Machine-learning estimates, not calculations

ML-estimated HSE06 predicts that the calcium-tellurium pair (Ca_Ga–Te_O) in monoclinic Ga2O3 (remark: shallow levels aren't counted) has a (3+/4+) charge transition level above the VBM of 0.66 eV.
ML-HSE06 gives the arsenic-manganese pair (As_C–Mn_i) in cubic C (Fd-3m, #227) (remark: shallow levels aren't counted) a (2+/3+) charge transition level above the VBM of 0.86 eV.
surrogate HSE06 gives the boron-chlorine pair (B_Si–Cl_i) in 4H-SiC (remark: shallow levels aren't counted) a (0/+) charge transition level above the VBM of 0.03 eV.
ML-estimated HSE06 gives the lutetium-hafnium pair (Lu_Hf–Hf_i) in monoclinic HfO2 (remark: shallow levels aren't counted) a (+/2+) charge transition level above the VBM of 4.03 eV.
surrogate HSE06 gives Sc on Si's site next to interstitial Cl in ZrSiO4 (I41/amd) (remark: shallow levels aren't counted) a (0/+) charge transition level above the VBM of 0.86 eV.
ML-predicted HSE06 predicts that Cd on Zr's site next to Ti on Zr's site in monoclinic ZrO2 (P21/c) (remark: shallow levels aren't counted) has a (3-/2-) charge transition level above the VBM of 4.22 eV.
ML-HSE06 predicts that the niobium-silicon pair (Nb_Al–Si_Al) in theta-Al2O3 (remark: shallow levels aren't counted) has a (+/2+) charge transition level above the VBM of 3.81 eV.
ML-estimated HSE06 predicts that the iron-tantalum pair (Fe_La–Ta_La) in rhombohedral LaAlO3 (R-3c, #167) (remark: shallow levels aren't counted) has a (2+/3+) charge transition level above the VBM of 0.41 eV.
surrogate HSE06 gives the copper-manganese pair (Cu_i–Mn_i) in diamond cubic Si (Fd-3m, #227) (remark: shallow levels aren't counted) a (+/2+) charge transition level above the VBM of 0.52 eV.
ML-predicted HSE06 gives the beryllium-silicon pair (Be_Cu–Si_O) in cubic Cu2O (Pn-3m, #224) (remark: shallow levels aren't counted) a (0/+) charge transition level above the VBM of 1.57 eV.
estimated HSE06 gives the lanthanum-chlorine pair (La_Ga–Cl_i) in zinc-blende GaSb (remark: shallow levels aren't counted) a (-/+) charge transition level above the VBM of 0.38 eV.
estimated HSE06 predicts that the boron-lithium pair (B_In–Li_In) in zinc-blende InP (remark: shallow levels aren't counted) has a (2-/-) charge transition level above the VBM of 0.49 eV.
ML-estimated HSE06 gives the carbon-vacancy pair (C_Hf–V_Hf) in hafnon (HfSiO4) (remark: shallow levels aren't counted) a (6-/4-) charge transition level above the VBM of 5.98 eV.
estimated HSE06 predicts that an interstitial lithium atom next to an interstitial vanadium atom in hexagonal La2O3 (P-3m1, #164) (remark: shallow levels aren't counted) has a (0/+) charge transition level above the VBM of 4.45 eV.
estimated HSE06 predicts that the copper-lithium pair (Cu_i–Li_i) in rutile GeO2 (P42/mnm, #136) (remark: shallow levels aren't counted) has a (2+/3+) charge transition level above the VBM of 1.38 eV.
surrogate HSE06 predicts that the calcium-sulfur pair (Ca_Sr–S_O) in tetragonal SrTiO3 (remark: shallow levels aren't counted) has a (2+/4+) charge transition level above the VBM of 1.31 eV.